Output of a DFT surrogate for possibly hypothetical materials (not calculations).

[ML-r2SCAN] Sn3P2 [P-3, #147]: predicted energy gap = 0.00 eV
[ML-r²SCAN+rVV10] Pm-3m iron rhodium (110)/Pnma yttrium fluoride (010) stack (remark: this method failed a lab check): work of separation = 0.61 J m-2
[ML-HSE06] Sr14Cr2Pb3O26 [C2/m]: predicted energy gap = 2.18 eV
[ML-r²SCAN with HSE06 band edges] BeSc2P2S10 [P1, #1], N_S center (remark: further charges may be stable): (-/0) defect level above the top of the valence band = 0.90 eV